{"formula": "I-42d ZnSnP2(110) on Fm-3m Cu(111), fit 3", "xc": "ML-r2SCAN+rVV10", "remark": "this method failed a lab check", "work of separation per unit area [J m-2]": 2.1}
{"formula": "monoclinic Na2CeGeTe4", "sg": "P2/m, No. 10", "xc": "ML-r2SCAN+rVV10", "electron band mass [m_e]": 23}
{"formula": "amorphous Ta0.62Zn0.31Ti0.07O2", "xc": "ML-r2SCAN with HSE06's shift", "remark": "a learned potential made the glass; this method failed a lab check", "estimated Tauc gap [eV]": 4.6}
{"formula": "amorphous Si60La21Sc19 oxide", "xc": "ML-HSE06", "remark": "a learned potential made the glass", "estimated band gap (tail states included) [eV]": 5.8}